AlZrSbO6 (C2/c) by ML-TASK => estimated energy band gap 4.32 eV
KHf2N3 (I4/mmm), niobium-for-hafnium substitution (NbHf) by ML-r2SCAN with HSE06 band edges (remark: further charges may be stable) => trap level Et − Ev (0/+1) 2.27 eV
Dy3ThRu3 (R3m), thorium–dysprosium anti-site defect pair, charge: 0 by ML-r2SCAN meta-GGA => energy required to interchange two atoms on nearby lattice sites -0.02 eV
AuNpN (P4/nmm), (110) facet by ML-r2SCAN meta-GGA => γ_surf 0.87 J m⁻²
CrPbBeInS4 (P-1) by ML-r2SCAN, without spin-orbit coupling, over all directions => electron effective mass m* 1.08 m_e
Mn5Pd2Ge (I4/mmm), (100) facet by ML-RPBE => DFT-RPBE adsorption energy E_ads of H -0.48 eV
NaHfLa2 (R3m) by ML-r2SCAN+rVV10 => formation energy per atom 0.14 eV per atom
BeB2O4 (R-3), (10-14) facet by ML-r2SCAN meta-GGA => IP 7.61 eV
Cs3Sr3Ca10Ga4Ni24Ge22 (P3m1), (11-20) facet by ML-r2SCAN+rVV10 => γ_surf 1.16 J m⁻²
Na2Mn(PO4)F (P21/c) by ML-r2SCAN+U => electron effective mass m* 0.51 m_e
glassy Ga8Ge8S84 by ML-r2SCAN+D3 (remark: a learned potential made the glass) => E_form -0.12 eV per atom
Ti5NbPt6 (Cmmm) by ML-r2SCAN meta-GGA => shear modulus 99 GPa